Surrogate-model predictions

Task: estimate the ML-predicted HSE06 result for the (P_Hf–F_O) defect complex in polar orthorhombic HfO₂ (Pca2₁, #29) (remark: shallow levels aren't counted).
Answer: transition level above valence band (0/-2) 4.88 eV